Estimates for ideal, clean interfaces

Formula, Theory, Remark, Work of separation [J/m²]
Fm-3m HgPo(100) on Cmcm YGe3(010), ML-predicted r2SCAN+rVV10, -, 1.9
monoclinic Pd7Se2(10-1) with a tetragonal InBi(001) overlayer, ML-predicted r2SCAN+rVV10, -, 1.7
Pm-3m ScAl3(110) on P-3m1 Ag2F(01-11), ML-predicted r2SCAN+rVV10, -, 2.6
orthorhombic NiSi(001) with a NiAs-type RhTe(10-11) overlayer, ML-predicted r2SCAN+rVV10, -, 2.7
orthorhombic LaYO3(001) with a β-W(110) overlayer, ML-predicted r2SCAN+rVV10, this method failed a lab check: work of separation, 2.4
wurtz-stannite Cu2HgSiS4(110) with an orthorhombic RuSb2(010) overlayer, ML-predicted r2SCAN+rVV10, -, 0.7
tetragonal CuAlS2(110) with a cubic ZnSe2(100) overlayer, ML-predicted r2SCAN+rVV10, -, 0.4
cubic Si(100) with a hexagonal Ta5N6(0001) overlayer, ML-predicted r2SCAN+rVV10, this method failed a lab check: work of separation, 2.5
trigonal CaZn2P2(10-11) with a hexagonal WC(10-10) overlayer, ML-predicted r2SCAN+rVV10, this method failed a lab check: work of separation, 1.3
orthorhombic CoGe2(110) with a hexagonal Hf(0001) overlayer, ML-predicted r2SCAN+rVV10, -, 4.4
cubic LaS(100) with a monoclinic Ni3Sn4(100) overlayer, ML-predicted r2SCAN+rVV10, -, 2
hcp Os(10-10) with a tetragonal TiAl3(112) overlayer, ML-predicted r2SCAN+rVV10, -, 4.8
cubic Th3P4(110) with a chalcopyrite CuAlTe2(110) overlayer, ML-predicted r2SCAN+rVV10, -, 1.2
antifluorite Na2O(111) with a cubic CeO2(111) overlayer, ML-predicted r2SCAN+rVV10, -, 1
SiC(110) [F-43m] with a rhombohedral RbSmO2(10-14) overlayer, ML-predicted r2SCAN+rVV10, -, 1.2
Fm-3m Ag(100) on P63/mmc Zr(10-10), ML-predicted r2SCAN+rVV10, -, 2.7